# Surrogate-model predictions for known or invented materials (not simulated directly)

When a cubic LiBr(100)/tetragonal Cs2HgO2(001) junction is calculated with ML-r²SCAN+rVV10 with HSE06 band edges, the CBO (LiBr − Cs2HgO2) is -0.72 eV. When a hexagonal ZnO(10-10)/scheelite-type CaZnF4(101) junction is calculated with ML-r²SCAN+rVV10 with HSE06 band edges, the CBO (ZnO − CaZnF4) is -2.58 eV. When R-3c GaF3(01-12) on P4mm PbTiO3(100) is calculated with ML-r²SCAN+rVV10 with HSE06 band edges, the CBO (GaF3 − PbTiO3) is -0.01 eV. When a rhombohedral GaF3(11-20)/TiO2(101) [P4_2/mnm] junction, fit 2 is calculated with ML-r²SCAN+rVV10 with HSE06 band edges, the CBO (GaF3 − TiO2) is 1.02 eV. We ran ML-r²SCAN+rVV10 with HSE06 band edges on an orthorhombic Ba5Sb4(100)/orthorhombic BaZnF4(110) junction and found that its CBO (Ba5Sb4 − BaZnF4) is -1.12 eV. We ran ML-r²SCAN+rVV10 with HSE06 band edges on a trigonal SrSb2O6(10-12)/tetragonal Ga2AsP(001) [zincblende (100)] junction and found that its CBO (SrSb2O6 − Ga2AsP) is -0.67 eV. When a rhombohedral BaSiF6(11-20)/rhombohedral GeSb2Te4(0001) junction is calculated with ML-r²SCAN+rVV10 with HSE06 band edges, the CBO (BaSiF6 − GeSb2Te4) is 4.30 eV. We ran ML-r²SCAN+rVV10 with HSE06 band edges on an orthorhombic LaGaO3(100)/tetragonal Sr4P2O(001) junction and found that its CBO (LaGaO3 − Sr4P2O) is 0.30 eV. When a tetragonal LiOH(001)/hexagonal MoTe2(0001) junction is calculated with ML-r²SCAN+rVV10 with HSE06 band edges, the CBO (LiOH − MoTe2) is 3.82 eV. We ran ML-r²SCAN+rVV10 with HSE06 band edges on a monoclinic As2Te3(001)/cubic CsPbCl3(100) junction and found that its CBO (As2Te3 − CsPbCl3) is -0.83 eV. When a cubic GaP(110)/orthorhombic Ag2O3(110) junction is calculated with ML-r²SCAN+rVV10 with HSE06 band edges, the CBO (GaP − Ag2O3) is 1.38 eV. We ran ML-r²SCAN+rVV10 with HSE06 band edges on a tetragonal Sr4P2O(001)/InSe(0001) [P6_3/mmc] junction, fit 2 and found that its CBO (Sr4P2O − InSe) is 1.80 eV. When I4/mmm Ba2ZrO4(001) on R-3c Ga2O3(01-12), fit 2 is calculated with ML-r²SCAN+rVV10 with HSE06 band edges, the CBO (Ba2ZrO4 − Ga2O3) is 0.27 eV. When Ia-3 Tm2O3(110) on F-43m DyNiSb(110) is calculated with ML-r²SCAN+rVV10 with HSE06 band edges (remark: 4f levels left out), the CBO (Tm2O3 − DyNiSb) is 1.28 eV. When a rhombohedral KLaO2(10-11)/tetragonal ZnF2(100) junction is calculated with ML-r²SCAN+rVV10 with HSE06 band edges, the CBO (KLaO2 − ZnF2) is 2.53 eV. We ran ML-r²SCAN+rVV10 with HSE06 band edges on a trigonal MgBr2(0001)/monoclinic LaTaO4(100) junction and found that its CBO (MgBr2 − LaTaO4) is -0.51 eV. We ran ML-r²SCAN+rVV10 with HSE06 band edges on a cubic ZnSe(110)/rhombohedral CuAlO2(11-20) junction, fit 2 and found that its CBO (ZnSe − CuAlO2) is -1.03 eV. When a rhombohedral BiFeO3(11-20)/SnTe2(100) [P4_2/mnm] junction is calculated with ML-r²SCAN+rVV10 with HSE06 band edges, the CBO (BiFeO3 − SnTe2) is 0.93 eV. We ran ML-r²SCAN+rVV10 with HSE06 band edges on an orthorhombic LaOS(201)/trirutile MgTa2O6(100) junction and found that its CBO (LaOS − MgTa2O6) is 1.16 eV. When a cubic BAs(111)B/rhombohedral Sr2NI(11-20) junction, fit 2 is calculated with ML-r²SCAN+rVV10 with HSE06 band edges, the CBO (BAs − Sr2NI) is 0.15 eV. We ran ML-r²SCAN+rVV10 with HSE06 band edges on Cmcm InVO4(011) on Pmc21 ScAlN2(110) [wurtzite (10-10)] and found that its CBO (InVO4 − ScAlN2) is -1.62 eV. We ran ML-r²SCAN+rVV10 with HSE06 band edges on a cubic Tl2PtCl6(111)/trigonal SnSe2(0001) junction and found that its CBO (Tl2PtCl6 − SnSe2) is 0.37 eV. When an orthorhombic AlInN2(010) [wurtzite (10-10)]/tetragonal AlInP2(001) [zincblende (100)] junction is calculated with ML-r²SCAN+rVV10 with HSE06 band edges, the CBO (AlInN2 − AlInP2) is -0.49 eV. When a cubic ZrO2(110)/orthorhombic InS(100) junction is calculated with ML-r²SCAN+rVV10 with HSE06 band edges, the CBO (ZrO2 − InS) is 3.09 eV. We ran ML-r²SCAN+rVV10 with HSE06 band edges on P-3m1 MgBr2(0001) on P21 Te2O5(001) and found that its CBO (MgBr2 − Te2O5) is 2.63 eV. We ran ML-r²SCAN+rVV10 with HSE06 band edges on a cubic SrTiO3(100)/orthorhombic AlInN2(010) [wurtzite (10-10)] junction, fit 2 and found that its CBO (SrTiO3 − AlInN2) is 0.12 eV. When R-3m KDyS2(10-14) on Ima2 Ca2Al2O5(010) is calculated with ML-r²SCAN+rVV10 with HSE06 band edges (remark: 4f levels left out), the CBO (KDyS2 − Ca2Al2O5) is -0.80 eV. When an orthorhombic Bi2S3(100)/cubic BAs(110) junction is calculated with ML-r²SCAN+rVV10 with HSE06 band edges, the CBO (Bi2S3 − BAs) is -1.56 eV. When a tetragonal SrMoO4(001)/cubic RuSi(100) junction is calculated with ML-r²SCAN+rVV10 with HSE06 band edges, the CBO (SrMoO4 − RuSi) is 0.48 eV. We ran ML-r²SCAN+rVV10 with HSE06 band edges on a tetragonal Rb2CaH4(001)/orthorhombic ScAlN2(010) [wurtzite (10-10)] junction, fit 2 and found that its CBO (Rb2CaH4 − ScAlN2) is -1.33 eV. When a hexagonal K3Sb(0001)/tetragonal Ga2AsP(112) [zincblende (110)] junction, fit 2 is calculated with ML-r²SCAN+rVV10 with HSE06 band edges, the CBO (K3Sb − Ga2AsP) is -0.14 eV. When a trigonal TiS2(0001)/tetragonal Ba2SnO4(001) junction is calculated with ML-r²SCAN+rVV10 with HSE06 band edges, the CBO (TiS2 − Ba2SnO4) is -3.31 eV.